compound; space group; system; functional; remark; ΔHf (EF = E_VBM + Eg/2) [eV]
Y₂MgPtO₆; P2₁/c; V(Pt) center, at the chemical potential limit most favorable to the defect; ML-r2SCAN with HSE06 band edges; further charges may be stable; 2.49
ordered ZnTe₀.₂₅Se₀.₇₅; P-43m; V(Se) center, at the chemical potential limit most favorable to the defect; ML-r2SCAN+rVV10 with HSE06 band edges; further charges may be stable; 2.11